{"formula": "film of Hf(0001) on LiTaO₃(10−10)", "xc": "ML-r2SCAN+rVV10", "remark": "this method failed a lab check", "work of interfacial separation per unit area [J m⁻²]": 2.33}
{"formula": "FrBa₇Lu₄Bi₄O₂₄", "sg": "P-43m", "case": "neutral oxygen vacancy (VO), O-rich regime", "xc": "ML-DFT (r2SCAN)", "energy of formation [eV]": 0.25}
{"formula": "amorphous In34Te66", "xc": "ML-r2SCAN+rVV10", "remark": "a learned potential made the glass", "elastic modulus [GPa]": 25.0}
{"formula": "zinc manganese oxide (Zn₃MnO₄)", "sg": "P-3c1", "xc": "ML-r2SCAN+U+rVV10", "hole eff. mass [m₀]": 2.81}
{"formula": "In₀.₁₈₇₅Ga₀.₈₁₂₅As₀.₆₈₇₅Sb₀.₃₁₂₅/Al₀.₉₃₇₅In₀.₀₆₂₅As on a (001) In₀.₁₈₇₅Al₀.₈₁₂₅As₀.₈₁₂₅Sb₀.₁₈₇₅ substrate", "xc": "ML-HSE06 with spin–orbit coupling", "remark": "this method failed a lab check", "barrier height for electrons going from In₀.₁₈₇₅Ga₀.₈₁₂₅As₀.₆₈₇₅Sb₀.₃₁₂₅ to In₀.₀₆₂₅Al₀.₉₃₇₅As [eV]": 0.37}
{"formula": "KTh₂(PO₄)₃(10-11) surface", "sg": "R-3c", "xc": "ML-DFT (r2SCAN)", "surface energy per unit area [J m⁻²]": 0.76}
{"formula": "Cs₂MgGeS₄", "sg": "Fddd", "xc": "ML-DFT (r2SCAN)", "remark": "without LO-TO splitting", "highest phonon wavenumber at q = 0 (without LO–TO splitting) [cm^-1]": 436}
{"formula": "cubic ZrRu(110)/cubic ZnS(110) contact", "xc": "ML-r2SCAN+rVV10 with HSE06 band edges", "remark": "this method failed a lab check", "φBn [eV]": 0.79}
{"formula": "K₂VPN₄(110) surface", "sg": "I-4", "xc": "ML-DFT (r2SCAN)", "valence band maximum below the vacuum level [eV]": 3.25}
{"formula": "K₂CO₃", "sg": "C2/c", "case": "substitutional barium impurity at the potassium site (BaK), in the growth environment that most promotes this defect", "xc": "ML-r2SCAN with HSE06 band edges", "remark": "further charges may be stable", "formation energy (EF = Eg/2) [eV]": -0.13}
{"formula": "1L ZrNCl supported on IrTe₂", "xc": "ML-r2SCAN+rVV10 with HSE06 band edges", "remark": "this method failed a lab check", "φBn [eV]": 0.45}
{"formula": "cubic Mo₃Ga(100)/cubic ZnSe(110) contact", "xc": "ML-r2SCAN+rVV10 with HSE06 band edges", "remark": "this method failed a lab check", "φBn [eV]": 0.74}
{"formula": "hexagonal BN(0001)/ilmenite-type CaSnO₃(0001) heterojunction", "xc": "ML-r2SCAN+rVV10 with HSE06 band edges", "barrier height for holes going from BN to CaSnO₃ [eV]": -0.95}
{"formula": "intermetallic HfCu₄Zn", "sg": "F-43m", "xc": "ML-DFT (r2SCAN)", "ΔHf [eV atom⁻¹]": -0.17}
{"formula": "cesium potassium molybdenum fluoride (Cs₂KMoF₆)", "sg": "Fm-3m", "xc": "ML-r2SCAN+U", "electron effective mass m* [m₀]": 0.50}
{"formula": "Cd/AlN(10-10) interface", "xc": "ML-DFT (r2SCAN)", "interfacial energy [J m⁻²]": 1.92}
{"formula": "amorphous 67ZnO–11.7La₂O₃–21.2SiO₂ (mol%)", "xc": "ML-r2SCAN+rVV10", "remark": "a learned potential made the glass", "density [g/cm³]": 5.19}
{"formula": "rhodium iridium oxide (RhIr₂O₄)", "sg": "C2/m", "xc": "ML-r2SCAN+rVV10", "shear modulus μ [GPa]": 92}
{"formula": "amorphous Cu₅₈Zr₄₂", "xc": "ML-DFT (r2SCAN)", "remark": "a learned potential made the glass", "energy of formation ΔEf [eV atom⁻¹]": -0.06}
{"formula": "Ni₃NGe", "sg": "Cmcm", "xc": "ML-DFT (r2SCAN)", "intraband plasma frequency [eV]": 3.48}
{"formula": "CsCrP2Se7", "sg": "C2", "xc": "ML-r2SCAN+rVV10", "electron effective mass m* [m₀]": 1.62}
{"formula": "amorphous P₀.₇Sc₀.₃O₂.₂/GaN", "xc": "ML-r2SCAN with hybrid band edges", "remark": "a learned potential made the glass; this method failed a lab check", "electron barrier height [eV]": 4.17}
{"formula": "Fm-3m PbSe(110) on P-3m1 HfS2(0001)", "xc": "ML-r2SCAN+rVV10", "remark": "this method failed a lab check", "interface separation energy [J m⁻²]": 0.28}
{"formula": "Sr₃H₁₆C₁₁O₁₀", "sg": "P4₂/mmc", "xc": "ML-r2SCAN+rVV10", "ΔHf [eV atom⁻¹]": -0.98}